All results below come from a machine-learned surrogate that estimates what the named method would give; none is a calculation or measurement. Some random noise has been added.

The ML-estimated DFT-r2SCAN data give the segregation energy per atom (most stable interface position minus a position inside the semiconductor) for a single nitrogen atom replacing Si at the interface of Sn on Si(110) (remark: an idealized interface) as about -2.1 eV.
If you need the binding energy (positive if they attract) (between neutral defects) for P_O-Te_O in anatase titanium dioxide, ML-estimated DFT-HSE06 gives 1.5 eV.
The ML-estimated DFT-r2SCAN number for the interface segregation energy of substitutional phosphorus on the Si site at the interface that SiGe(001) forms with CaSi (remark: an idealized interface) is -1.96 eV.
Within the ML-estimated DFT-r2SCAN approximation, the interfacial work of separation for a layer of W(110) on a substrate of SiO2(0001) (quartz structure) with 0.91 ML of chlorine sandwiched between them (remark: not checked against measurements) takes the value 0.08 J/m².
Our ML-estimated DFT-r2SCAN estimate of the bulk-to-interface segregation energy for the Li_i defect sitting between the CoSi2 film and the Si(110) surface (remark: an idealized interface) is -0.4 eV.
Turning to an interstitial gold atom in the interfacial region of CuZn (relaxed from COD 9008814)/Si(111) (remark: an idealized interface), the ML-estimated DFT-r2SCAN interface segregation energy (lowest-energy interface site minus semiconductor bulk site) amounts to -1.7 eV.
For NiAl(110)/BeAl2O4(100) (olivine structure) with an amount of oxygen equivalent to 3/4 ML between film and substrate (remark: this method failed a lab check: a work of adhesion's change between two substrates), the ML-estimated r2SCAN+rVV10 relaxed work of separation (impurity left on the energetically preferred surface) is about 2.1 J/m².
In this work, the interface segregation energy for one tantalum atom in an interstitial position at the interface between VN and Si(110) (remark: an idealized interface) at the ML-estimated DFT-r2SCAN level is -2.1 eV.
Note on In(101) on HfO2(100) (polar orthorhombic hafnia structure) with oxygen at a coverage of 0.38 ML where the two meet (remark: not checked against measurements): work of separation (relaxed separated slabs minus the joined interface, per unit area, with the impurity on its preferred side) with ML-estimated DFT-r2SCAN is 1.3 J/m².
Estimated relaxed film-substrate work of separation for a layer of Mo(110) on a substrate of Mo-terminated Mo2B(001) (CuAl2 structure) with an amount of hydrogen equivalent to 1/3 ML sandwiched between them (remark: this method has passed no lab check, and failed one on pairs that react) (ML-estimated r2SCAN+rVV10): 5.0 J/m².
Entry for a defect pair of zinc incorporated on the gallium sublattice and tellurium incorporated on the oxygen sublattice in beta-Ga2O3 (No. 12): ML-estimated DFT-HSE06 association energy (neutral pair from neutral constituents, isolated defects minus complex) = 1.1 eV.
The value we adopt for the ML-estimated DFT-r2SCAN energy of segregation (dopant at the optimal interface site minus dopant in the semiconductor) of one nitrogen atom in an interstitial position sitting between the Gd (hcp) film and the SiGe(001) surface (remark: an idealized interface) is -4.58 eV.
If ML-estimated r2SCAN+rVV10 is used for the Cr(110)/TiN(110) (rock salt structure) interface with an amount of carbon equivalent to 1/3 ML (remark: this method has passed no lab check, and failed one on pairs that react), the resulting work of separation is 2.5 J/m².
